Estimates for ideal, clean interfaces

estimated r2SCAN+rVV10 predicts that a Fe<sub>3</sub>Al(110) [Fm-3m]/LuPd(100) [Pm-3m] junction has a work of interfacial separation of 3.26 J/m2.
estimated r2SCAN+rVV10 gives a TaN(100) [Fm-3m]/Ge(100) [Fd-3m] junction (remark: this method failed a lab check: work of separation) a work of interfacial separation of 1.72 J/m2.
estimated r2SCAN+rVV10 gives a CuMnAs(001) [P4/nmm]/YSi<sub>2</sub>(001) [I4<sub>1</sub>/amd] junction a work of interfacial separation of 3.48 J/m2.
estimated r2SCAN+rVV10 gives a PrMg(100) [Pm-3m]/YPtSb(110) [F-43m] junction (remark: this method failed a lab check: work of separation) a work of interfacial separation of 2.07 J/m2.
estimated r2SCAN+rVV10 predicts that a Ta<sub>5</sub>Ge<sub>3</sub>(110) [I4/mcm]/TaIr<sub>3</sub>(100) [Pm-3m] junction has a work of interfacial separation of 5.67 J/m2.
estimated r2SCAN+rVV10 gives BaWO<sub>4</sub>(001) covered by Os(0001) (remark: this method failed a lab check: a work of adhesion's change between two substrates) a work of separation (WoS) of 0.87 J/m2.
estimated r2SCAN+rVV10 predicts that a Se(10-10) [P3<sub>1</sub>21]/AlAs(110) [F-43m] junction has a work of interfacial separation of 0.58 J/m2.
estimated r2SCAN+rVV10 gives a CrB(021) [Cmcm]/CdP<sub>2</sub>(100) [Pna2<sub>1</sub>] junction (remark: this method failed a lab check: work of separation) a work of interfacial separation of 2.37 J/m2.
estimated r2SCAN+rVV10 gives Fm-3m Ag(111) on I-42d AgInSe2(101) (remark: this method failed a lab check: work of separation) a work of interfacial separation of 0.96 J/m2.
estimated r2SCAN+rVV10 gives R-3m AgScO2(0001) on F-43m ZnS(100) a work of interfacial separation of 1.99 J/m2.
estimated r2SCAN+rVV10 gives Sc<sub>2</sub>Si<sub>2</sub>O<sub>7</sub>(110) covered by In(101) (remark: this method failed a lab check: a work of adhesion's change between two substrates) a work of separation (WoS) of 0.42 J/m2.
estimated r2SCAN+rVV10 predicts that a MgAg(110) [Pm-3m]/Si(111) [Fd-3m] junction (remark: this method failed a lab check: work of separation) has a work of interfacial separation of 2.39 J/m2.
estimated r2SCAN+rVV10 gives a ThGe(100) [Fm-3m]/SnO(001) [P4/nmm] junction (remark: this method failed a lab check: work of separation) a work of interfacial separation of 0.67 J/m2.
estimated r2SCAN+rVV10 predicts that a Sn(110) [I4<sub>1</sub>/amd]/Cs<sub>2</sub>O(10-14) [R-3m] junction (remark: this method failed a lab check: work of separation) has a work of interfacial separation of 0.83 J/m2.
estimated r2SCAN+rVV10 gives Sc-ended ScB<sub>2</sub>(11−21) covered by Cr(110) (remark: this method has passed no lab check, and failed one on pairs that react) a work of separation (WoS) of 2.7 J/m2.
estimated r2SCAN+rVV10 predicts that P63/mcm Ti5Si3(10-10) on I-42d AgInTe2(110) (remark: this method failed a lab check: work of separation) has a work of interfacial separation of 2.13 J/m2.
estimated r2SCAN+rVV10 predicts that a PtSn<sub>2</sub>(110) [Fm-3m]/TaRuSb(110) [F-43m] junction (remark: this method failed a lab check: work of separation) has a work of interfacial separation of 2.85 J/m2.
estimated r2SCAN+rVV10 gives a Pt<sub>3</sub>Si(11-1) [C2/m]/TiAl(110) [P4/mmm] junction a work of interfacial separation of 4.3 J/m2.
estimated r2SCAN+rVV10 gives Fm-3m AcH2(110) on P63/mmc Ti2AlC(0001) a work of interfacial separation of 1.43 J/m2.
estimated r2SCAN+rVV10 predicts that a ZnSe(111)A [F-43m]/InSe(0001) [P6<sub>3</sub>/mmc] junction has a work of interfacial separation of 0.33 J/m2.
estimated r2SCAN+rVV10 predicts that a Ti<sub>3</sub>O(0001) [P-31c]/CoPt(100) [P4/mmm] junction has a work of interfacial separation of 5.43 J/m2.
estimated r2SCAN+rVV10 gives a CoSn<sub>2</sub>(101) [I4/mcm]/TaNi<sub>2</sub>(001) [I4/mmm] junction a work of interfacial separation of 3.17 J/m2.
estimated r2SCAN+rVV10 predicts that tetragonal zirconia-type HfO<sub>2</sub>(001) covered by Tl(0001) (remark: this method failed a lab check: a work of adhesion's change between two substrates) has a work of separation (WoS) of 0.46 J/m2.
estimated r2SCAN+rVV10 gives a ZrSiS(001) [P4/nmm]/Rh(111) [Fm-3m] junction a work of interfacial separation of 2.13 J/m2.
estimated r2SCAN+rVV10 predicts that a V<sub>3</sub>B<sub>2</sub>(110) [P4/mbm]/HfIr<sub>3</sub>(100) [Pm-3m] junction has a work of interfacial separation of 6.31 J/m2.
estimated r2SCAN+rVV10 predicts that a RuAl(110) [Pm-3m]/CdBr<sub>2</sub>(0001) [P6<sub>3</sub>mc] [4H polytype] junction (remark: this method failed a lab check: work of separation) has a work of interfacial separation of 0.4 J/m2.
estimated r2SCAN+rVV10 predicts that a Ta<sub>2</sub>C(10-10) [P-3m1]/Mg<sub>2</sub>NF(101) [I4<sub>1</sub>/amd] junction (remark: this method failed a lab check: work of separation) has a work of interfacial separation of 1.78 J/m2.
estimated r2SCAN+rVV10 gives a Ba<sub>2</sub>Nb<sub>5</sub>O<sub>9</sub>(001) [P4/mmm]/NbB<sub>2</sub>(10-11) [P6/mmm] junction a work of interfacial separation of 1.71 J/m2.
estimated r2SCAN+rVV10 predicts that P42/mnm MoO2(001) on P-6m2 WN(0001) has a work of interfacial separation of 3.71 J/m2.
estimated r2SCAN+rVV10 predicts that a Ta<sub>2</sub>C(0001) [P-3m1]/MgPd(111) [Pm-3m] junction has a work of interfacial separation of 3.71 J/m2.
estimated r2SCAN+rVV10 gives a TmMg(110) [Pm-3m]/ZrO<sub>2</sub>(100) [Pca2<sub>1</sub>] junction (remark: this method failed a lab check: work of separation) a work of interfacial separation of 2.04 J/m2.
estimated r2SCAN+rVV10 predicts that P-3m1 Ta2C(10-10) on Pm-3m NdCd(110) has a work of interfacial separation of 3.16 J/m2.